Machine-learning estimates for known or invented materials (not calculations).

[ML-r2SCAN with HSE06 band edges] CaMg2As2 (space group P-3m1), Ag substituting for Mg (remark: further charges may be stable): (0/-) acceptor level above the valence band = 0.16 eV
[ML-r2SCAN] Hf3Ru2Cu (space group P4/mmm): bare plasma frequency ωpl = 3.98 eV
[ML-r2SCAN+rVV10] amorphous Hf54Zn33Al13 oxide (remark: a learned potential made the glass): mass density = 7.81 g/cc
[ML-r2SCAN] In2Zr5N3 (space group R-3m): bulk modulus B0 = 158 GPa
[ML-r2SCAN+U] arsenic anhydride (space group Ia-3d): static relative permittivity = 10.0
[ML-r2SCAN+rVV10 with HSE06 band edges] V2O5 (001) covered by LiBr (100): VBO (LiBr relative to V2O5) = 2.16 eV
[ML-r2SCAN] palladium containing dissolved carbon at 600 kelvin: ΔG_seg at grain boundaries = -0.25 eV
[ML-r2SCAN] Ba7SnGe2O13 (space group P1), at 300 K: lattice contribution to thermal conductivity in the isotopically pure limit = 0.77 W m⁻¹ K⁻¹
[ML-r2SCAN] K2ZrWO6 (space group P2_1/c): bulk modulus B0 = 153 GPa
[ML-HSE06 + SOC] InP0.5625As0.4375/Ga0.125Al0.875Sb interface grown on InP(001) (remark: this method failed a lab check): VBO (InAs0.4375P0.5625 relative to Al0.875Ga0.125Sb) = -0.68 eV
[ML-r2SCAN] Ti2ZnAl3(02-21) (space group R-3m): vacuum work function = 4.20 eV
[ML-r2SCAN+rVV10] SrCa3Cu2S12 (space group P-31m): rigidity modulus = 21.2 GPa
[ML-r2SCAN+rVV10 with HSE06 band edges] SrGd2O4 (001) covered by GaF3 (01-12) (remark: 4f levels left out): VBO (GaF3 relative to SrGd2O4) = -3.98 eV
[ML-r2SCAN and r2SCAN+rVV10] cesium hexachloropalladate (space group Fm-3m): static relative permittivity = 5.20
[ML-r2SCAN] GaV3N2 (space group P63/mmc), (10-14) surface: H2O adsorption energy (r2SCAN) = -0.79 eV
[ML-r2SCAN] LiY2SbS5 (space group Pnma): predicted E_gap = 1.73 eV
[ML-r2SCAN+rVV10] SrCoC(0 0 1) (space group P4/nmm): vacuum work function = 3.39 eV
[ML-r2SCAN] amorphous SiO2/HfO2 with an oxide layer of 75% Ge and 25% Na (remark: a learned potential made the glass; this method failed a lab check; the HfO2 is largely crystalline): Vt shift = -0.555 V
[ML-r2SCAN] Ba2MoO4(1 2 1) (space group I4/m): VBM depth below vacuum = 2.99 eV
[ML-r2SCAN+rVV10] Cu4Bi2O (space group P1): predicted E_gap = 0.00 eV
[ML-r2SCAN+rVV10] amorphous Si–Ta–B–O–N (15.5 at.% Si, 13.6 at.% Ta, 3.2 at.% B, 62.9 at.% O and 4.7 at.% N) (remark: a learned potential made the glass): mass density = 4.70 g/cc
[ML-r2SCAN+rVV10] monolayer arsenene on VTe2: rigid work of separation = 0.26 J/m²
[ML-optB86b-vdW] La4CoTe(1 1 -1) (space group C2/c): vacuum work function = 2.80 eV
[ML-r2SCAN] NbMnNi14 (space group P4/mmm): bare plasma frequency ωpl = 3.21 eV
[ML-r2SCAN] nickel containing dissolved technetium at 400 kelvin: ΔG_seg at grain boundaries = -0.23 eV
[ML-r2SCAN+rVV10] CsCeCuS3 (space group Cmcm): predicted E_gap = 0.83 eV
[ML-r2SCAN] Sr3ZnB4O10 (space group Pca21): bulk modulus B0 = 81 GPa
[ML-r2SCAN+rVV10 with HSE06 band edges] R-3c Ga2O3(01-12) on Fm-3m Rb2O(111): VBO (Ga2O3 relative to Rb2O) = -3.82 eV
[ML-r2SCAN] Be2Hg5FeSnS9 (space group Cm): formation energy = -0.45 eV atom⁻¹
[ML-r2SCAN] SrPd3Sb2 (space group C2/m): room-temperature resistivity = 54 micro-ohm cm
[ML-r2SCAN+rVV10 with HSE06 band edges] Ru (0001)/orthorhombic perovskite-type LaInO3 (001): Schottky barrier to the conduction band = 1.49 eV
[ML-r2SCAN+rVV10, averaged at 300 K] Na2ZnGeO4 (space group Pna2_1): average hole effective mass = 6.8 m_e